Machine-learning estimates, not calculations

At the estimated HSE06 level, Fe occupying one Hf site and the Fe_Hf substitutional defect side by side in monoclinic HfO2 shows a binding energy (positive if they attract) (Fe_Hf(0) + Fe_Hf(+1) → Fe_Hf–Fe_Hf(+1)) of 0.21 eV.